The numbers that follow are not calculations or measurements: all are machine-learned estimates of what the specified method would give. Some random noise has been added.

For the V_In defect as a nearest neighbour of the Li_In substitutional defect in InGaAs2 (P-4m2), the binding energy (neutral pair relative to its separate neutral parts, positive if bound) expected from ML-predicted HSE06 is about 0.6 eV.
Evaluating the pair stabilization energy (energy saved by combining two neutral defects into a neutral complex) for substitutional Cd on the Sn site with interstitial Hf as its nearest neighbour in SnO2 (P42/mnm) with ML-predicted HSE06 gives 5.11 eV.
If ML-predicted HSE06 is used for the Te-on-O substitution directly beside one P atom in place of a host Ce atom in CeO2, the resulting defect binding energy (pair and separate parts all uncharged, positive means bound) is 4.2 eV.
With exchange and correlation described by ML-predicted HSE06, the neutral-pair binding energy (positive when the pair is more stable than its separate neutral parts) for an interstitial B atom paired with the Zn-on-Zr substitution at nearest-neighbour distance in zircon, ZrSiO4 is about 7.7 eV.
When an added N atom on top of the layer and an adsorbed Mo atom on neighbouring sites in monolayer WS2 is treated with ML-predicted HSE06, the neutral complex binding energy is 3.3 eV.
Entry for a vacancy left by a missing O atom directly beside a single Ti atom replacing Zn in ZnO: ML-predicted HSE06 defect binding energy (pair and separate parts all uncharged, positive means bound) = -0.12 eV.
Result for a pair of adjacent defects in La2O3 comprising one Sc atom in an interstitial position and an interstitial O atom, ML-predicted HSE06 level, neutral-pair binding energy: 4.44 eV.
The entry for a complex of one Na atom in place of a host Mg atom and Br substituting for O at nearest-neighbour separation in MgO records the ML-predicted HSE06 defect binding energy (pair and separate parts all uncharged, positive means bound) as 5.5 eV.
